sodium tin tungsten oxide Na<sub>4</sub>SnW<sub>4</sub>O<sub>16</sub> (space group I4<sub>1</sub>/a, tetragonal); ML-DFT-r2SCAN; elastic stiffness C66 20.6 GPa
Ba-Ag-Al compound BaAg<sub>3</sub>Al<sub>2</sub> (space group P6/mmm, hexagonal); ML-DFT-r2SCAN; plasma frequency along the direction where it is lowest 4.27 eV
Y6Mg2Ni7Pd4Rh (space group P4/mbm); ML-DFT-r2SCAN; Im ε<sub>inter</sub> at ħω = 0.5 eV 77
BaSbTe7Pt11 (space group Pm); ML-r2SCAN+rVV10; elastic stiffness C11 152 GPa
EuZnB5O10 (space group P21/c); ML-DFT-r2SCAN; net magnetization 0.428 μB/atom
Ni-Bi-Pt-Rh compound Ni<sub>2</sub>Bi<sub>12</sub>Pt<sub>6</sub>Rh<sub>3</sub> (space group Cmcm, orthorhombic); ML-DFT-r2SCAN; width of the hyperbolic region 0.000 eV
thallium bismuth chloride Tl<sub>3</sub>Bi<sub>2</sub>Cl<sub>9</sub> (space group P321, trigonal); ML-r2SCAN+rVV10; estimated minimum direct energy gap 3.40 eV
barium strontium arsenide BaSrAs (space group C2/m, monoclinic); ML-r2SCAN+rVV10; reflectance at 633 nm 25.4 %